Estimates, from a fitted model

ML-estimated bandgap [eV]
Ba<sub>4</sub>Bi<sub>3</sub>S<sub>8</sub>Cl: 1.43
PbSbBr0.85Cl0.15O2 (space group I4/mmm): 2.66
LiCa<sub>0.9</sub>Sr<sub>0.1</sub>Sb: 1.33
Ni(BiO3)2: 1.14
Cr<sub>0.3</sub>Al<sub>0.7</sub>SbSe: 0.83
KNdO3: 4.05
Gd<sub>0.8</sub>Y<sub>0.2</sub>VO<sub>4</sub>: 3.66
Ga0.96Mn0.04BO3: 4.36